amorphous Ge–Ga–O (18.2 at.% Ge, 18.2 at.% Ga and 63.6 at.% O) was studied in ML-r2SCAN+rVV10 (remark: a learned potential made the glass), where its density equals 4.57 g/cm³.
amorphous Hf–Si–Al–O–N (29.8 at.% Hf, 5.8 at.% Si, 3.1 at.% Al, 31.9 at.% O and 29.4 at.% N) was studied in ML-r2SCAN+rVV10 (remark: a learned potential made the glass), where its density equals 8.70 g/cm³.
Within ML-r2SCAN+rVV10, amorphous In–Zn–La–O (26.9 at.% In, 13.2 at.% Zn, 2.6 at.% La and 57.4 at.% O) (remark: a learned potential made the glass) is found to have a density of 6.54 g/cm³.
amorphous Pb–Al–B–O–N (30 at.% Pb, 11.4 at.% Al, 6.2 at.% B, 44.6 at.% O and 7.9 at.% N) was studied in ML-r2SCAN+rVV10 (remark: a learned potential made the glass), where its density equals 6.72 g/cm³.
Within ML-DFT-r2SCAN, amorphous FeNiTi (atomic ratio Fe:Ni:Ti = 51:33:16) (remark: a learned potential made the glass) is found to have a density of 7.53 g/cm³.
amorphous GeAsSeS (atomic ratio Ge:As:Se:S = 9:8:11:72) was studied in ML-r2SCAN+rVV10 (remark: a learned potential made the glass), where its density equals 2.63 g/cm³.
amorphous Sb26Se38Te36 was studied in ML-r2SCAN+rVV10 (remark: a learned potential made the glass), where its density equals 5.47 g/cm³.
amorphous Al–Ti–Hf–O (30.3 at.% Al, 4.6 at.% Ti, 3.5 at.% Hf and 61.6 at.% O) was studied in ML-r2SCAN+rVV10 (remark: a learned potential made the glass), where its density equals 4.05 g/cm³.
Within ML-r2SCAN+rVV10, amorphous NbGeTe (atomic ratio Nb:Ge:Te = 14:38:48) (remark: a learned potential made the glass) is found to have a density of 5.55 g/cm³.
amorphous Ta–Y–Ti–O (19.7 at.% Ta, 9.8 at.% Y, 2.2 at.% Ti and 68.3 at.% O) was studied in ML-r2SCAN+rVV10 (remark: a learned potential made the glass), where its density equals 7.00 g/cm³.
amorphous Sb59Sn5Se36 was studied in ML-r2SCAN+rVV10 (remark: a learned potential made the glass), where its density equals 5.76 g/cm³.
amorphous Si–Mg–La–O (19 at.% Si, 17.5 at.% Mg, 3.2 at.% La and 60.3 at.% O) was studied in ML-r2SCAN+rVV10 (remark: a learned potential made the glass), where its density equals 3.15 g/cm³.